{"formula": "GaAlAs2", "sg": "I-42d, tetragonal", "case": "Fe replacing Al", "xc": "ML-r2SCAN with HSE06 band edges", "remark": "further charges may be stable", "(+/0) CTL above the VBM [eV]": 0.03}
{"formula": "Al4C3", "sg": "R-3m", "case": "Cr on Al's site", "xc": "ML-HSE06", "remark": "further charges may be stable", "(+/0) CTL above the VBM [eV]": 0.79}
{"formula": "MgV2O6", "sg": "Pbcn, orthorhombic", "case": "interstitial Ag", "xc": "ML-r2SCAN with HSE06 band edges", "remark": "further charges may be stable", "(+/0) CTL above the VBM [eV]": 2.75}
{"formula": "MgPTe3", "sg": "C2/m, monoclinic", "case": "S replacing P", "xc": "ML-r2SCAN with HSE06 band edges", "remark": "further charges may be stable", "(+/0) CTL above the VBM [eV]": 0.89}
{"formula": "La2Be2ZrO7", "sg": "P-42_1m, tetragonal", "case": "vacancy on the O sublattice", "xc": "ML-HSE06", "remark": "further charges may be stable", "(+/0) CTL above the VBM [eV]": 4.47}
{"formula": "Sr6SnO8", "sg": "Fm-3m, cubic", "case": "O self-interstitial", "xc": "ML-HSE06", "remark": "further charges may be stable", "(+/0) CTL above the VBM [eV]": 0.78}
{"formula": "RbYS2", "sg": "R-3m, rhombohedral", "case": "Cl replacing S", "xc": "ML-HSE06", "remark": "further charges may be stable", "(+/0) CTL above the VBM [eV]": 3.23}
{"formula": "ZnS", "sg": "P6_3mc, hexagonal", "case": "Fe replacing Zn", "xc": "ML-HSE06", "remark": "further charges may be stable", "(+/0) CTL above the VBM [eV]": 0.73}
{"formula": "AgRhO2", "sg": "R-3m, rhombohedral", "case": "vanadium replacing Ag", "xc": "ML-r2SCAN with HSE06 band edges", "remark": "further charges may be stable", "(+/0) CTL above the VBM [eV]": 1.42}
{"formula": "DyBi2O4I", "sg": "P4/mmm, tetragonal", "case": "Bi-on-Dy antisite", "xc": "ML-r2SCAN with HSE06 band edges", "remark": "further charges may be stable; 4f levels left out", "(+/0) CTL above the VBM [eV]": 0.18}
{"formula": "Rb3Sb", "sg": "P6_3/mmc, hexagonal", "case": "W replacing Sb", "xc": "ML-r2SCAN+rVV10 with HSE06 band edges", "remark": "further charges may be stable", "(+/0) CTL above the VBM [eV]": 0.49}
{"formula": "ZnO", "sg": "P3m1, trigonal", "case": "Li replacing Zn", "xc": "ML-DD-RSH-CAM", "remark": "further charges may be stable", "(+/0) CTL above the VBM [eV]": 0.82}
{"formula": "Ba3(BO3)P", "sg": "P6_3, hexagonal", "case": "vacancy on the O sublattice", "xc": "ML-HSE06", "remark": "further charges may be stable", "(+/0) CTL above the VBM [eV]": 0.88}
{"formula": "thoreaulite (SnTa2O6)", "case": "W replacing Ta", "xc": "ML-HSE06", "remark": "further charges may be stable", "(+/0) CTL above the VBM [eV]": 1.81}
{"formula": "Zn5OS4", "sg": "I-4m2, tetragonal", "case": "interstitial H", "xc": "ML-DD-RSH-CAM", "remark": "further charges may be stable", "(+/0) CTL above the VBM [eV]": 3.29}
{"formula": "Ag3NbTe2S2", "sg": "Cmm2", "case": "Nb vacancy", "xc": "ML-HSE06", "remark": "further charges may be stable", "(+/0) CTL above the VBM [eV]": 0.36}